Properties predicted by machine learning for materials that may not exist (not simulated directly).

| formula | space group | system | functional | remark | result |
|---|---|---|---|---|---|
| SrPaVO6 | P312 | - | ML-r²SCAN | - | ε∞ 4.72 |
| Ga5 Re1 Ti2 | #123 | - | ML-r²SCAN | - | formation enthalpy -0.32 eV atom⁻¹ |
| Sr0.5Ba0.5ZrO3/Pb0.5Sr0.5TiO3 heterostructure (substrate: KNbO3(001)) | - | - | an ML model of a dielectric-dependent hybrid with spin–orbit coupling | this method failed a lab check | CBO (Sr0.5Pb0.5TiO3 relative to Ba0.5Sr0.5ZrO3) -1.50 eV |
| As1 Er1 Mg1 Re1 | #129 | neutral V(Mg) center, Mg-rich limit | ML-r²SCAN | - | formation enthalpy 0.92 eV |
| Nb2CS2/single-layer WSSe (Se side down) junction | - | - | ML-r2SCAN+rVV10 | - | unrelaxed work of separation W_sep 0.36 J/m^2 |
| Au1 Cu1 Zn2 (0001) | #164 | - | ML-RPBE | - | DFT-RPBE adsorption energy E_ads of N 2.04 eV |
| Cs1 Li2 N1 (001) | #59 | - | ML-r²SCAN | - | ionisation energy 1.39 eV |
| RaCO3 (radium carbonate) | #57 | - | ML-r²SCAN | - | high-frequency dielectric constant ε∞ (r2SCAN) 2.81 |
| Y4HgTe3 | Cmmm | Hg and Y on each other's sites, charge: 0 | ML-r2SCAN+rVV10 | - | close anti-site pair energy 3.50 eV |
| SrBa2Ga | P63/mmc | - | ML-r²SCAN | - | formation enthalpy -0.21 eV atom⁻¹ |
| Ta0.47Mg0.33Si0.2Ox glass | - | - | ML-r²SCAN | a learned potential made the glass | energy of formation -2.96 eV atom⁻¹ |
| Sn(100)/IrO2(101) | - | - | ML-r2SCAN+rVV10 | this method failed a lab check | work of separation (WoS) 1.98 J/m^2 |